Estimated by a model fitted to DFT

According to ML-DFT-HSE06, the tungsten-potassium pair (W_In–K_i) in CuAu-I ordered InGaAs2 [P-4m2, No. 115] (an ordered alloy) has an E_b (> 0 is attractive) for W_In^{+} + K_i^{+} ⇌ (W_In-K_i)^{2+} of -0.15 eV.
According to estimated DFT-HSE06, the hafnium-tellurium pair (Hf_In–Te_O) in bixbyite indium sesquioxide (remark: shallow levels aren't counted) has a trap level E_t − E_v (3+/5+) of 0.5 eV.
According to ML-estimated DFT-r2SCAN, gold diffusing interstitially in orthorhombic yttrium trifluoride [Pnma, No. 62] (-1 charge state) has a migration barrier of 0.94 eV.
According to estimated DFT-HSE06, the potassium-lithium pair (K_Ge–Li_i) in quartz-type germanium oxide (remark: shallow levels aren't counted) has a trap level E_t − E_v (0/+) of 1.06 eV.